| Formula | Symmetry | Method | Δn(λ → ∞) |
|---|---|---|---|
| trigonal PtSrTeO6 | P-31c, no. 163 | ML-r2SCAN shifted to the HSE06 gap | 0.16 |
| tetragonal TiAu4Te4 | I-42m, no. 121 | ML-r2SCAN shifted to the HSE06 gap | 0.05 |
| orthorhombic CdUP2O8 | Pnma, no. 62 | ML-r2SCAN+U shifted to the HSE06 gap | 0.04 |
| monoclinic NpZr3Li7S10 | P21, no. 4 | ML-r2SCAN shifted to the HSE06 gap | 0.6 |
| KHPd2O4 | P21/c | ML-r2SCAN+rVV10 shifted to the HSE06 gap | 0.3 |
| Ba2VSe3F2 | Pnma | ML-r2SCAN shifted to the HSE06 gap | 0.18 |
| Ra3Zn3(MoO6)(PO4)2 | P321 | ML-r2SCAN shifted to the HSE06 gap | 0.021 |
| orthorhombic MgCuHO4 | Imma, no. 74 | ML-r2SCAN+U shifted to the HSE06 gap | 0.4 |
| rhombohedral Ba4N2IBr | R-3m, no. 166 | ML-r2SCAN+rVV10 shifted to the HSE06 gap | 0.011 |
| triclinic CaNiTh3Te7 | P1, no. 1 | ML-r2SCAN shifted to the HSE06 gap | 0.18 |
| tetragonal CaCd14CuO16 | P4/mmm, no. 123 | ML-r2SCAN+U shifted to the HSE06 gap | 0.03 |
| rhombohedral Pb2HfCeCa4O12 | R-3, no. 148 | ML-r2SCAN shifted to the HSE06 gap | 0.023 |